These calculated values have been blurred a little, so none is exact.

System: a Hf₅Sn₃/ZnO(0001) stack (remark: this method failed its lab check); functional: approximate r2SCAN with HSE06 band edges; Schottky barrier Φ_n: about -0.56 eV.
The change in the band discontinuities (GaP minus silicon) for the GaP/Si(001) heterojunction with N replacing an interfacial Si atom (1.69×10¹⁴ cm⁻²) (remark: another sort of site lies lower), according to approximate HSE06, is -0.04 eV.
For the P_Si-As_Si complex in alpha-quartz silica (P3₂21) (remark: the host may rearrange around As_Si–P_Si(0); the host may rearrange around As_Si–P_Si(-2)), the approximate HSE06 (0/2-) defect level above the top of the valence band is 6.4 eV.
Modelling C on O's site next to F on O's site in monoclinic HfO2 (P21/c) with approximate PBE0, one finds that the (4+/2+) defect level above the top of the valence band is about 3.1 eV.
Approximate HSE06 + SOC puts the n-SBH change for a substitutional antimony impurity at the a-Ti₀.₅₀(Si,Ge)0.50-on-Si₀.₅Ge₀.₅ contact (sample 7, atomic plane 4, Si site 1, first shell of 3 Ge and 1 Si) at about -1.43 eV.
Approximate r2SCAN | an interfacial In_Ge or In_Si defect in the Si₀.₅Ge₀.₅/Si(111) heterostructure (1.95×10¹⁴ cm⁻²) (remark: the alloy is an ordered stand-in) | site energy when replacing silicon in the interior of Si₀.₅Ge₀.₅, with the main interface site taken as zero | about -0.04 eV
This section concerns the V_O-Mg_Cu complex in cuprite (cuprous oxide) (remark: Mg_Cu–v_O(0) has rearranged away from the named sites), whose pair binding energy for neutral pair from neutral constituents (isolated defects minus complex) in approximate HSE06 is 0.46 eV.
This section concerns the N_O-Ag_Zn complex in wurtzite zinc oxide (remark: at or just beyond a band edge in HSE06), whose (1-/2-) defect level above the top of the valence band in approximate HSE06 is about 3.06 eV.
Here the valence-band edge of Ca₀.₅Pb₀.₅ZrO₃ above that of PbZr₀.₂₅Ti₀.₇₅O₃ for the Pb₀.₅Ca₀.₅ZrO₃/PbTi₀.₇₅Zr₀.₂₅O₃ heterojunction, (001) orientation, at the in-plane lattice constant of Ca₀.₅Pb₀.₅ZrO₃ is given by approximate dielectric-dependent hybrid + SOC as about -0.18 eV.
Turning to the Zr_Ga-Be_Ga complex in beta-gallium oxide, the approximate HSE06 pair binding energy for neutral pair from neutral constituents (isolated defects minus complex) amounts to about 3.67 eV.
Method: approximate HSE06; property: pair binding energy for neutral pair from neutral constituents (isolated defects minus complex); structure: S on O's site next to interstitial H in β-Ga2O3 (C2/m); value: -0.2 eV.
Here the GB segregation energy E_seg per defect for the Rh Σ5(210) GB with interstitial P (site 1) and a vacancy (expanded site) is given by approximate r2SCAN as -1.2 eV.
With approximate r2SCAN, the free energy change per solute atom on segregation from the bulk to grain boundaries for the Ag host with Sr solute at T = 800 K is about -0.56 eV.
